Surrogate-model predictions

Q: What does surrogate r2SCAN+rVV10 give for R-3 Pd20Te7(01-12) covered by Pm-3m HfIr3(100)?
A: The ideal work of separation is 4.03 J/m^2.

Q: What does surrogate r2SCAN+rVV10 give for a Ti(0001)/Sn-terminated Zr2SnC(0001) (211 MAX type) stack (remark: this method has passed no lab check, and failed one on pairs that react)?
A: The ideal work of separation is 3.66 J/m^2.

Task: estimate the surrogate r2SCAN+rVV10 result for Pm-3m VRh3(100) covered by P63/mmc MnAs(10-10).
Answer: ideal work of separation 3.31 J/m^2

Q: What does surrogate r2SCAN+rVV10 give for P2/c ScNbO4(110) covered by Pnnm CuSe2(010) (remark: this method failed a lab check: work of separation)?
A: The ideal work of separation is 0.5 J/m^2.

Q: What does surrogate r2SCAN+rVV10 give for I-42d ZnSnP2(110) covered by I-42d CdSnP2(110)?
A: The ideal work of separation is 1.74 J/m^2.

Task: estimate the surrogate r2SCAN+rVV10 result for R-3m HgIn(01-12) covered by Cmcm ScSi(010).
Answer: ideal work of separation 1.6 J/m^2

Task: estimate the surrogate r2SCAN+rVV10 result for Pca21 CoAsS(100) covered by C2/m Al2O3(100).
Answer: ideal work of separation 0.45 J/m^2

Task: estimate the surrogate r2SCAN+rVV10 result for Fm-3m Al(100) covered by Pm-3m HfIr3(100).
Answer: ideal work of separation 6.87 J/m^2

Task: estimate the surrogate r2SCAN+rVV10 result for P21/c Co2Al9(101) on I4/mmm MoSi2(101).
Answer: ideal work of separation 3.5 J/m^2

Task: estimate the surrogate r2SCAN+rVV10 result for P6/mmm Li3N(10-10) covered by Pm-3m TmTl(110) (remark: this method failed a lab check: work of separation).
Answer: ideal work of separation 1.35 J/m^2

Q: What does surrogate r2SCAN+rVV10 give for C2/m TaTe2(20-1) on Fm-3m Ag(111)?
A: The ideal work of separation is 0.96 J/m^2.

Task: estimate the surrogate r2SCAN+rVV10 result for P63/mmc MnAs(10-11) covered by P63/mmc Zr2InN(0001).
Answer: ideal work of separation 3.38 J/m^2